Approximate values from a learned model for known or invented materials (not calculations).

Ti2AgGa in P4/mmm
functional: ML-r2SCAN
ħω_p: 4.19 eV

Cd8TeSe7 in F-43m
functional: ML-G0W0 with spin-orbit coupling
estimated bandgap: 1.44 eV